Estimated by a model fitted to DFT

Cu(001) on LaAlO3(10−14) (rhombohedral perovskite structure) was studied in ML-r²SCAN+rVV10 (remark: this method failed a lab check: a work of adhesion's change between two substrates), where its work of separation equals 1.2 J/m².
NiSb2 (010) [Pnnm] on ZrS (001) [P4/nmm] was studied in ML-r²SCAN+rVV10, where its work of separation equals 0.6 J/m².
Within ML-r²SCAN+rVV10, Cu (100) [Fm-3m] on AgAlTe2 (110) [I-42d] (remark: this method failed a lab check: work of separation) is found to have a work of separation of 1.4 J/m².
Within ML-r²SCAN+rVV10, Pd3Sn (100) [Pm-3m] on NiSb (0001) [P63/mmc] is found to have a work of separation of 3.4 J/m².
Within ML-r²SCAN+rVV10, LiPd (10-10) [P-6m2] on ScAlN2 (110) [Pmc21] [wurtzite (10-10)] (remark: this method failed a lab check: work of separation) is found to have a work of separation of 2.3 J/m².
a Fe (110) coating on CuAl2-type Ta2Si (101) was studied in ML-r²SCAN+rVV10 (remark: this method has passed no lab check, and failed one on pairs that react), where its work of separation equals 4.6 J/m².
NbSe2 (0001) [P63/mmc] on K2PtCl4 (001) [P4/mmm] was studied in ML-r²SCAN+rVV10 (remark: this method failed a lab check: work of separation), where its work of separation equals 0.2 J/m².
ScNbO4 (110) [P2/c] on AgBr (100) [Fm-3m] was studied in ML-r²SCAN+rVV10, where its work of separation equals 0.4 J/m².
Within ML-r²SCAN+rVV10, ZnS (0001)A [P63mc] on SnSe2 (0001) [P-3m1] is found to have a work of separation of 0.2 J/m².
Within ML-r²SCAN+rVV10, Pm-3m LuMg(100) on Fm-3m Cu(100) is found to have a work of separation of 3 J/m².
Within ML-r²SCAN+rVV10, TaN (100) [Fm-3m] on SrAg5 (10-10) [P6/mmm] is found to have a work of separation of 1.5 J/m².
Within ML-r²SCAN+rVV10, Ba3SnO (110) [Pm-3m] on B6P (10-11) [R-3m] (remark: this method failed a lab check: work of separation) is found to have a work of separation of 1.5 J/m².
Cmcm NiB(111) on Fm-3m YP(100) was studied in ML-r²SCAN+rVV10, where its work of separation equals 1.7 J/m².
Nb3Al2C (110) [P4132] on YH2 (110) [Fm-3m] was studied in ML-r²SCAN+rVV10, where its work of separation equals 2.4 J/m².
Within ML-r²SCAN+rVV10, ZrB2 (0001) [P6/mmm] on YNi2 (111) [Fd-3m] is found to have a work of separation of 4.7 J/m².
Ir3Ge7 (110) [Im-3m] on Mo2N (101) [I41/amd] was studied in ML-r²SCAN+rVV10, where its work of separation equals 4.3 J/m².
Within ML-r²SCAN+rVV10, P63/mmc Ti3SiC2(0001) on P63/mmc Dy(10-11) is found to have a work of separation of 3.5 J/m².
Within ML-r²SCAN+rVV10, SrRuO3 (010) [Pnma] on PbSb2O6 (10-12) [P-31m] (remark: this method failed a lab check: work of separation) is found to have a work of separation of 1.8 J/m².
In (101) [I4/mmm] on Sb2Te (0001) [P-3m1] was studied in ML-r²SCAN+rVV10, where its work of separation equals 0.5 J/m².
Within ML-r²SCAN+rVV10, ErMg (110) [Pm-3m] on Si3Ge (112) [P-4m2] [diamond structure (110)] (remark: this method failed a lab check: work of separation) is found to have a work of separation of 3 J/m².
Within ML-r²SCAN+rVV10, MgV2O6 (001) [C2/m] on Si (111) [Fd-3m] is found to have a work of separation of 1.1 J/m².
Within ML-r²SCAN+rVV10, NbP (101) [I41md] on SrGa2Te4 (010) [Cccm] (remark: this method failed a lab check: work of separation) is found to have a work of separation of 0.9 J/m².
Within ML-r²SCAN+rVV10, AgCl (100) [Fm-3m] on La2O2S (01-11) [P-3m1] is found to have a work of separation of 0.9 J/m².
Within ML-r²SCAN+rVV10, Ti2C (100) [Fd-3m] on Lu (0001) [P63/mmc] is found to have a work of separation of 3 J/m².